Learned estimates of DFT results for known or invented materials (not first-principles results):

[ML-r2SCAN meta-GGA] MgNd3O14PbSb3 (R-3m, #166) (remark: 4f levels left out): estimated slope of E_g versus the natural logarithm of volume = -4.6 eV
[ML-r2SCAN meta-GGA] NdNiSb (F-43m, #216) (remark: 4f levels left out): estimated slope of E_g versus the natural logarithm of volume = -0.2 eV
[ML-r2SCAN meta-GGA] ordered Ba0.25Sr0.75TiO3 (I4mm, #107): estimated slope of E_g versus the natural logarithm of volume = -1.4 eV
[ML-r2SCAN meta-GGA] BCaFO3Sr (Cm, #8): estimated slope of E_g versus the natural logarithm of volume = -4.6 eV
[ML-r2SCAN meta-GGA] Sr2SbO5 (C2/c): estimated slope of E_g versus the natural logarithm of volume = -1.1 eV
[ML-r2SCAN meta-GGA] Ba2O6PtZr (Fm-3m, #225): estimated slope of E_g versus the natural logarithm of volume = -4.4 eV
[ML-r²SCAN+rVV10] ClInO7Ra6 (C2/m, #12): estimated slope of E_g versus the natural logarithm of volume = -2.0 eV
[ML-r2SCAN meta-GGA] Y2CS (P63/mmc): estimated slope of E_g versus the natural logarithm of volume = 2.7 eV
[ML-r2SCAN meta-GGA] O6Sn4Ti (Cc, #9): estimated slope of E_g versus the natural logarithm of volume = 3.1 eV
[ML-r²SCAN+rVV10] KLiO (Cmce, #64): estimated slope of E_g versus the natural logarithm of volume = -6.0 eV
[ML-r²SCAN+rVV10] AcCe4Na3Te12Zr (P-1, #2): estimated slope of E_g versus the natural logarithm of volume = 1.1 eV
[ML-r2SCAN meta-GGA] KNa2MgH5 (Immm): estimated slope of E_g versus the natural logarithm of volume = -2.3 eV
[ML-r²SCAN+rVV10] B2H12C13O6 (P-1, #2): estimated slope of E_g versus the natural logarithm of volume = 1.8 eV
[ML-r²SCAN+rVV10] C12H22As6O10 (P-1): estimated slope of E_g versus the natural logarithm of volume = 0.8 eV
[ML-r²SCAN+rVV10] Ba4OSe3 (Pmm2): estimated slope of E_g versus the natural logarithm of volume = 2.0 eV
[ML-r2SCAN meta-GGA] NaNbB2O6 (Pc): estimated slope of E_g versus the natural logarithm of volume = -1.5 eV
[ML-r²SCAN+rVV10] C5H6N10O (P-1, #2): estimated slope of E_g versus the natural logarithm of volume = 1.3 eV
[ML-r²SCAN+rVV10] Cl5Cs2OSc (Cmcm, #63): estimated slope of E_g versus the natural logarithm of volume = 0.5 eV
[ML-r²SCAN+rVV10] Al2MoS4 (I-42m, #121): estimated slope of E_g versus the natural logarithm of volume = 0.6 eV
[ML-r2SCAN meta-GGA] Ba4Ta2O9 (C2/c): estimated slope of E_g versus the natural logarithm of volume = -1.3 eV
[ML-r²SCAN+U] O8SeSn6 (P-1, #2): estimated slope of E_g versus the natural logarithm of volume = 4.0 eV
[ML-r²SCAN+rVV10] ordered Cd0.75Mg0.25Se (P4/mmm, #123): estimated slope of E_g versus the natural logarithm of volume = -2.0 eV
[ML-r²SCAN+rVV10] Br44Fr4La21Mn3Yb2 (P1, #1): estimated slope of E_g versus the natural logarithm of volume = 0.6 eV
[ML-r2SCAN meta-GGA] CaPtO3 (P63mc): estimated slope of E_g versus the natural logarithm of volume = -0.4 eV
[ML-r2SCAN meta-GGA] S3Sc2 (R-3, #148): estimated slope of E_g versus the natural logarithm of volume = 2.0 eV
[ML-r²SCAN+rVV10] Bi3InSr3 (P2_13, #198): estimated slope of E_g versus the natural logarithm of volume = 0.9 eV
[ML-r2SCAN meta-GGA] Ba4CdO5 (I4/m, #87): estimated slope of E_g versus the natural logarithm of volume = -0.2 eV
[ML-r2SCAN meta-GGA] Cr7Gd8O24 (P-1, #2): estimated slope of E_g versus the natural logarithm of volume = 0.9 eV
[ML-r2SCAN meta-GGA] Ho4O12Zr3 (P-1, #2) (remark: 4f levels left out): estimated slope of E_g versus the natural logarithm of volume = -1.2 eV
[ML-r²SCAN+rVV10] C5H6BiCl4N (Cc, #9): estimated slope of E_g versus the natural logarithm of volume = 1.2 eV
[ML-r2SCAN meta-GGA] Cs2TeO4 (Pnma): estimated slope of E_g versus the natural logarithm of volume = -1.2 eV
[ML-r²SCAN+rVV10] C7H5Br2PTe (Cc): estimated slope of E_g versus the natural logarithm of volume = 0.7 eV